{"compound": "amorphous SiO2/HfO2 with an oxide layer of 75% Ac and 25% Ti", "method": "ML-r²SCAN", "remark": "a learned potential made the glass; this method failed a lab check; the HfO2 is largely crystalline", "threshold voltage shift [V]": -0.493}
{"compound": "amorphous SiO2/HfO2 with a mixed-oxide dipole layer (50% B, 50% Po)", "method": "ML-r²SCAN", "remark": "a learned potential made the glass; this method failed a lab check; the HfO2 is largely crystalline", "threshold voltage shift [V]": -0.868}
{"compound": "amorphous SiO2/HfO2 with a mixed-oxide dipole layer (75% Eu, 25% Y)", "method": "ML-r²SCAN", "remark": "a learned potential made the glass; this method failed a lab check; the HfO2 is largely crystalline", "threshold voltage shift [V]": -0.404}
{"compound": "a-SiO2/a-HfO2 interface with TlO_x interlayer (Tl dose 3.6×10¹⁴ cm⁻²)", "method": "ML-r²SCAN", "remark": "a learned potential made the glass; this method failed a lab check; the HfO2 is largely crystalline", "threshold voltage shift [V]": -1.157}
{"compound": "amorphous SiO2/HfO2 with an oxide layer of 75% Be and 25% Pm", "method": "ML-r²SCAN", "remark": "a learned potential made the glass; this method failed a lab check; the HfO2 is largely crystalline", "threshold voltage shift [V]": -0.128}
{"compound": "amorphous SiO2/HfO2 with a mixed-oxide dipole layer (75% Al, 25% Li)", "method": "ML-r²SCAN", "remark": "a learned potential made the glass; this method failed a lab check; the HfO2 is largely crystalline", "threshold voltage shift [V]": -0.293}
{"compound": "amorphous SiO2/HfO2 with a mixed-oxide dipole layer (75% Yb, 25% Al)", "method": "ML-r²SCAN", "remark": "a learned potential made the glass; this method failed a lab check; the HfO2 is largely crystalline", "threshold voltage shift [V]": -0.186}
{"compound": "amorphous SiO2/HfO2 with a mixed-oxide dipole layer (75% Ac, 25% Nb)", "method": "ML-r²SCAN", "remark": "a learned potential made the glass; this method failed a lab check; the HfO2 is largely crystalline", "threshold voltage shift [V]": -0.502}
{"compound": "amorphous SiO2/HfO2 with a mixed-oxide dipole layer (75% Ge, 25% Sm)", "method": "ML-r²SCAN", "remark": "a learned potential made the glass; this method failed a lab check; the HfO2 is largely crystalline", "threshold voltage shift [V]": -0.169}
{"compound": "amorphous SiO2/HfO2 with a mixed-oxide dipole layer (75% U, 25% Be)", "method": "ML-r²SCAN", "remark": "a learned potential made the glass; this method failed a lab check; the HfO2 is largely crystalline", "threshold voltage shift [V]": -0.142}
{"compound": "amorphous SiO2/HfO2 with an oxide layer of 50% Bi and 50% W", "method": "ML-r²SCAN", "remark": "a learned potential made the glass; this method failed a lab check; the HfO2 is largely crystalline", "threshold voltage shift [V]": -0.485}
{"compound": "amorphous SiO2/HfO2 with a mixed-oxide dipole layer (75% P, 25% Al)", "method": "ML-r²SCAN", "remark": "a learned potential made the glass; this method failed a lab check; the HfO2 is largely crystalline", "threshold voltage shift [V]": -0.281}